GeAsS (Pnna, No. 52), Br_S defect, defect formation energy minimized over growth conditions by ML-r2SCAN+rVV10 with HSE06 band edges (remark: further charges may be stable) -> formation energy with Fermi level in mid gap 1.23 eV
C8H13ClN2O4Pd (P2_1/m, No. 11), Va_O defect, defect formation energy minimized over growth conditions by ML-r2SCAN with HSE06 band edges (remark: further charges may be stable) -> formation energy with Fermi level in mid gap 1.05 eV